# Machine-learning estimates for known or invented materials

We ran ML-r2SCAN with HSE06's shift on glassy La0.68Hf0.22Zr0.1O1.207N0.302 (remark: a learned potential made the glass; this method failed a lab check) and found that its estimated Tauc band gap is 3.49 eV. When bilayer CrSiTe3 is calculated with ML-r2SCAN+rVV10 (remark: this method failed a lab check), the energy per unit area required to separate the layers is 0.274 J/m².